Estimates, from a fitted model

Columns: ML-estimated thermal conductivity [W/(cm K)]; ML-estimated formation enthalpy [eV per atom]; ML-estimated Youngs modulus [gigapascals]
CsHoSe₂ 0.016 -1.99 58
SiTe₃Tl 0.0047 -0.23 26.9
Ba₇GeIr₃O₁₅ 0.014 -2.29 105
BaDy2Zn2Sb4 0.009 -0.87 71
HfNiSb 0.11 -0.67 159
NbNiSn 0.067 -0.29 173
Bi₂Br₂O₁₁S 0.010 -0.67 48.7
monoclinic PtS₆Ta₂ [C2/m] 0.15 -0.91 71
C₁₆I₄P₂Ta 0.050 0.25 21.7
NbO₇Pr₃ 0.009 -3.53 169
Bi₀.₂Nd₁.₈Mo₃O₁₂ 0.017 -2.53 76
Zn₀.₉₁Be₀.₀₉Se 0.056 -0.87 79
cubic Mg₂Ge₀.₁₈Si₀.₈₂ [Fm3̄m] 0.041 -0.25 108
LaNaTe₂ 0.016 -1.57 40.5
Bi₂K₅S₈Sb 0.0060 -0.92 30.3
LiY₀.₈₅Lu₀.₁₅F₄ 0.047 -4.06 92